# Estimates from a network trained on simulations for materials that may not exist

Calculations on H_i in rhombohedral NaRhS2 (space group R-3m) with an ML model of the study of a defect (r²SCAN, against HSE06's band edges) (remark: further charges may be stable) yield a defect's formation energy in mid-gap, under the growth that favours it of 1.80 eV.
Calculations on Zn_i in monoclinic Al2Se5 (space group Cc) with an ML model of the study of a defect (r²SCAN+rVV10, against HSE06's band edges) (remark: further charges may be stable) yield a defect's formation energy in mid-gap, under the growth that favours it of 1.83 eV.
Calculations on H_i in trigonal CaSb2O6 (space group P-31m) (in the growth limit that most favours this defect) with ML-r²SCAN with HSE06 band edges (remark: further charges may be stable) yield a formation energy with Fermi level in mid gap of -0.05 eV.
With ML-r²SCAN with HSE06 band edges, we obtain for P_Ge in triclinic Ge7Si25 (space group P1) (in the growth limit that most favours this defect) (remark: further charges may be stable) a formation energy with Fermi level in mid gap of 0.38 eV.
With ML-r²SCAN+rVV10 with HSE06 band edges, we obtain for V_Ag in monoclinic Ga2Ag2TeS2O (space group P2/c) (in the growth limit that most favours this defect) (remark: further charges may be stable) a formation energy with Fermi level in mid gap of 0.23 eV.
With ML-r²SCAN+rVV10 with HSE06 band edges, we obtain for Co on Li's site in Na3LiSe2 (space group P-4m2) (in the growth that favours it most) (remark: further charges may be stable) a formation energy with Fermi level in mid gap of 0.70 eV.
Calculations on V_N in rhombohedral NH4PbCl3 (space group R3) (in the growth limit that most favours this defect) with ML-r²SCAN with HSE06 band edges (remark: further charges may be stable) yield a formation energy with Fermi level in mid gap of 1.76 eV.
With ML-r²SCAN with HSE06 band edges, we obtain for interstitial N in C7H4N2O2Se (space group P21) (in the growth that favours it most) (remark: further charges may be stable) a formation energy with Fermi level in mid gap of 2.44 eV.
With ML-r²SCAN with HSE06 band edges, we obtain for N vacancy in Mg2Zn3TeN4 (space group I-4m2) (in the growth that favours it most) (remark: further charges may be stable) a formation energy with Fermi level in mid gap of 0.99 eV.
Calculations on F_i in hexagonal KNdF4 (space group P-6) (in the growth limit that most favours this defect) with ML-r²SCAN with HSE06 band edges (remark: further charges may be stable) yield a formation energy with Fermi level in mid gap of -0.43 eV.
With ML-r²SCAN with HSE06 band edges, we obtain for Li_Pr in monoclinic Pr7Ta3O18 (space group P21) (in the growth limit that most favours this defect) (remark: further charges may be stable) a formation energy with Fermi level in mid gap of 0.69 eV.
Calculations on O_i in tetragonal Mg4As2O (space group P42/mmc) (in the growth limit that most favours this defect) with ML-r²SCAN+rVV10 with HSE06 band edges (remark: further charges may be stable) yield a formation energy with Fermi level in mid gap of 2.08 eV.